Surrogate-model predictions

## diamond cubic Si, complex formed by phosphorus on a lattice site and silver on a lattice site (P_Si–Ag_Si)
ML-estimated HSE results
remark: shallow levels aren't counted
(+/0) defect level below the bottom of the conduction band: 0.83 eV

## antiferrodistortive SrTiO₃, complex formed by a titanium vacancy and barium incorporated on the strontium sublattice (V_Ti–Ba_Sr)
ML-predicted HSE results
remark: shallow levels aren't counted
(0/4-) defect level below the bottom of the conduction band: 2.13 eV

## bixbyite In2O3 in Ia-3, Mo on In's site next to W on In's site
ML-HSE results
remark: shallow levels aren't counted
(5+/4+) defect level below the bottom of the conduction band: 1.26 eV

## 4H-SiC in P63mc, Nb on Si's site next to a vacancy of C
ML-estimated HSE results
remark: shallow levels aren't counted
(2+/+) defect level below the bottom of the conduction band: 2.64 eV

## wurtzite GaN, complex formed by interstitial lithium and a gallium vacancy (Liᵢ–V_Ga)
ML-HSE results
remark: shallow levels aren't counted
(-/2-) defect level below the bottom of the conduction band: 1.73 eV

## zincblende GaAs in F4̄3m, No. 216, complex formed by interstitial sodium and a gallium vacancy (Naᵢ–V_Ga)
surrogate HSE results
remark: shallow levels aren't counted
(0/-) defect level below the bottom of the conduction band: 1.25 eV

## low quartz (SiO₂), complex formed by sodium incorporated on the silicon sublattice and carbon incorporated on the silicon sublattice (Na_Si–C_Si)
surrogate HSE results
remark: shallow levels aren't counted
(0/-) defect level below the bottom of the conduction band: 5.64 eV

## cubic Sc₂O₃, complex formed by an oxygen vacancy and tantalum incorporated on the scandium sublattice (V_O–Ta_Sc)
ML-estimated HSE results
remark: shallow levels aren't counted
(-/2-) defect level below the bottom of the conduction band: 0.39 eV

## C in Fd-3m, Al on C's site next to interstitial Na
estimated HSE results
remark: shallow levels aren't counted
(+/0) defect level below the bottom of the conduction band: 4.9 eV

## MgO in Fm-3m, N on O's site next to Sn on Mg's site
ML-estimated HSE results
remark: shallow levels aren't counted
(2+/+) defect level below the bottom of the conduction band: 5.82 eV

## hafnon (HfSiO₄), complex formed by interstitial chlorine and magnesium incorporated on the silicon sublattice (Clᵢ–Mg_Si)
estimated HSE results
remark: shallow levels aren't counted
(2+/+) defect level below the bottom of the conduction band: 6.8 eV

## corundum (Al₂O₃), complex formed by an oxygen interstitial and interstitial copper (Oᵢ–Cuᵢ)
ML-HSE results
remark: shallow levels aren't counted
(+/0) defect level below the bottom of the conduction band: 4.37 eV